Predictions of a model fitted to DFT for real and hypothetical materials (not calculations):

Cs6Ca2MgGaBi5 (space group P2_1/m, #11) / ML-G0W0 with spin-orbit coupling / estimated band gap: 1.35 eV
La6Zn6SiRuPt (space group Amm2, #38) / ML-HSE06 / estimated band gap: 0.00 eV
CsTe2O2(PO4)(P2O7) (space group P-1, #2) / ML-HSE06 / estimated band gap: 4.89 eV
Rb2BeNb2Ag4O9 (space group R-3m, #166) / ML-HSE06 / estimated band gap: 3.00 eV